Machine-learning estimates, not calculations

Calculations on orthorhombic IrGe(001) covered by cubic FeNi3(110) with estimated r²SCAN+rVV10 yield an interfacial work of separation of 3.5 J m⁻².
Calculations on sulvanite-type Cu3VSe4(100) covered by cubic Mo3Ge(100) with estimated r²SCAN+rVV10 (remark: this method failed a lab check: work of separation) yield an interfacial work of separation of 1.8 J m⁻².
With estimated r²SCAN+rVV10, we obtain for I4/mmm TiH2(101) on Im-3m Fe(110) an interfacial work of separation of 3.7 J m⁻².
Calculations on cubic NbRuSb(100) covered by rutile IrO2(110) with estimated r²SCAN+rVV10 (remark: this method failed a lab check: work of separation) yield an interfacial work of separation of 3 J m⁻².